Calculated results with some random noise added

cassiterite (SnO2), complex of fluorine in place of one oxygen atom and gallium substituting for tin
functional: approximate HSE06
Fermi-level-dependent binding energy at the valence band's top: 0.89 eV